Output of a DFT surrogate for possibly hypothetical materials (not first-principles results).

According to ML-r²SCAN+D3, amorphous Se0.47As0.4Ge0.13 (remark: a learned potential made the glass) has a formation energy of -0.04 eV/atom.
At the ML-r²SCAN, quasi-harmonic to first order level, TaB12 in No. 225 shows a mean linear thermal expansion coefficient at room temperature from r2SCAN of 5.1 10⁻⁶/K.
At the ML model of a dielectric-dependent hybrid+SOC level, the β-Al0.75In0.5Ga0.75O3/β-(Al0.75Ga0.25)2O3 interface, (010) orientation, at the in-plane lattice constant of β-Ga2O3 (remark: this method failed a lab check) shows a CBO (β-Al1.5Ga0.5O3 relative to β-Al0.75In0.5Ga0.75O3) of 1.52 eV.
According to ML-BEEF-vdW, on RPBE's structures, the (001) surface of Zr2Mn2Si2C in C2/m has a BEEF-vdW hydrogen adsorption energy E_ads of -0.57 eV.
According to ML-r²SCAN, Sc2TiPt9 in P4/mmm has an ωp of 3.92 eV.
At the ML-HSE06 level, Li2Ni(SO4)2 in No. 14 shows an ion-clamped dielectric constant of 2.52.
According to ML-HSE06, Ca2RuCu3Ga4 in No. 115 has an estimated energy band gap of 0.00 eV.
At the ML-r²SCAN level, Ba3La6Y4Mg2 in C2/m shows an estimated energy band gap of 0.00 eV.
According to ML-TASK, MgCd2Ge3P6 in No. 3 has an estimated energy band gap of 1.95 eV.
According to ML-r²SCAN+rVV10, Hg3Ge4(0001) surface in No. 164 has a work function of 4.40 eV.
At the ML-r²SCAN+rVV10 level, Nd2O2(SO4) in C2/c shows a modulus of rigidity (G) of 52 GPa.
At the ML-r²SCAN+rVV10 level, chalcopyrite-type ZnSnSb2(110) surface shows an ionization potential of 4.72 eV.
At the ML-r²SCAN level, a neutral N vacancy in YZr3N4 in Pma2 (N-rich) shows an E_form of 3.64 eV.
According to ML-r²SCAN, a neutral vacancy on the Ni sublattice (V_{Ni}) in Sn3Ni in No. 223 (Ni-rich conditions) has an E_form of 1.03 eV.
According to ML-r²SCAN, BaCd2(AsO4)2 in No. 14 has a r2SCAN-BTE orientationally averaged lattice thermal conductivity at room temperature in the isotopically pure limit of 0.83 W/mK.
According to ML-HSE06, amorphous silicon titanium strontium oxynitride (Si0.43Ti0.34Sr0.23O1.222N0.365) (remark: a learned potential made the glass) has an estimated gap with tail states of 3.46 eV.